Q: What does ML-r2SCAN with HSE06 band edges give for a native Zr interstitial in ZrO₂ (space group Fm3̄m) (growth conditions most conducive to defect formation) (remark: further charges may be stable)?
A: The formation energy with Fermi level in mid gap is 0.9 eV.

Task: estimate the ML-r2SCAN+rVV10 with HSE06 band edges result for the Al(100)/Hf₂N₂S(0001) contact (remark: this method failed a lab check).
Answer: electron barrier -0.1 eV

Task: estimate the ML-r2SCAN+rVV10 with HSE06 band edges result for PtSe₂ monolayer contacted by Hf(0001) (remark: this method failed a lab check).
Answer: electron barrier 1.3 eV

Q: What does ML-r2SCAN, quasi-harmonic to first order give for YZn₂Co₂ (space group P3̄)?
A: The mean linear thermal expansion at 300 K by r2SCAN is 13 10⁻⁶/K.

Task: estimate the ML-DD-RSH-CAM result for Cd-site Li in Cu₂CdSiTe₄ (space group I4̄2m) (remark: further charges may be stable).
Answer: transition level above valence band (0/-1) 0.0 eV

Q: What does ML-r2SCAN with HSE06 band edges give for the Au₂Pb/GaAs(001) interface (remark: this method failed a lab check)?
A: The electron barrier is 0.8 eV.

Q: What does ML-r2SCAN+rVV10 with HSE06 band edges give for the Rh(111)/MnTiO₃(0001) contact (remark: this method failed a lab check)?
A: The electron barrier is 1.6 eV.

Task: estimate the ML-r²SCAN result for the HfO₂/crystalline Ga interface (remark: a learned potential made the glass; this method failed a lab check).
Answer: effective work function 4.0 eV

Q: What does ML-r²SCAN give for Be₂GeON₂ (space group Cmc2₁) (remark: without LO-TO splitting)?
A: The highest zone-center phonon frequency is 911 cm-1.

Task: estimate the ML-HSE06 + spin-orbit coupling result for the Ga₀.₆₈₇₅In₀.₃₁₂₅As/Ga₀.₅₆₂₅Al₀.₄₃₇₅As interface, (001) orientation, at the in-plane lattice constant of In₀.₁₂₅Ga₀.₈₇₅As (remark: this method failed a lab check).
Answer: hole barrier from the first layer into the second 0.3 eV

Task: estimate the ML-r²SCAN result for Ba2PdAl2Si3S12 (space group I4/mcm).
Answer: hole mass 4 m_e

Q: What does ML-r²SCAN give for the vanadium vacancy in NaVWO₆ (space group Cc) (remark: further charges may be stable)?
A: The transition level above valence band (+1/0) is 1.2 eV.